Predictions of a model fitted to DFT for known or invented materials (not simulated directly).

We ran ML-r²SCAN+U and HSE06 on Ga2FeWO6 [P1] and found that its largest longitudinal e is 0.97 C/m².
We ran ML-r²SCAN on MnHg2Pt2 [C2/m] and found that its highest plasma frequency is 5.23 eV.
When Ag on Al's site in Ag2AlGaS4 [I-4] (in the growth that favours it most) is calculated with ML-r²SCAN with HSE06 band edges (remark: further charges may be stable), the formation energy with Fermi level at valence band top (charge -1) is 2.20 eV.
When triclinic Al2 B28 Sr1 [No. 1] is calculated with ML-r²SCAN, the hole density of states mass is 2.12 m_e.